Machine-learning estimates, not calculations

We ran estimated r2SCAN+rVV10 on cubic titanium carbide (100)/monoclinic Ag2SiS3(001) (remark: this method failed a lab check: work of separation) and found that its interface separation energy is 0.59 J m-2.
We ran estimated r2SCAN+rVV10 on cubic scandium monosulfide (100)/cubic gold(100) and found that its interface separation energy is 1.8 J m-2.
We ran estimated r2SCAN+rVV10 on Sb(0001) on TiO2(100) (rutile structure) (remark: this method failed a lab check: a work of adhesion's change between two substrates) and found that its work of interfacial separation per unit area is 0.28 J m-2.
We ran estimated r2SCAN+rVV10 on Fm-3m ScSb(100) on Fm-3m PbS(100) (remark: this method failed a lab check: work of separation) and found that its interface separation energy is 1.25 J m-2.